A fitted model's guesses for known or invented materials

ML-r2SCAN run on Rh₈SiBi₂ [C2/m] finished: Drude plasma frequency = 2.91 eV
ML-r2SCAN run on (10-10)-oriented calcium hydrosulfide surface [P-3m1] finished: ionization potential (IP) = 5.80 eV
ML-r2SCAN+rVV10 run on monolayer SnSe2 on Zn(0001) finished: rigid work of separation = 0.65 J/m²
ML-r2SCAN+rVV10 run on amorphous titanium tellurium oxide (Ti₀.₅₉Te₀.₄₁O₂) (remark: a learned potential made the glass) finished: formation energy per atom = -2.38 eV atom⁻¹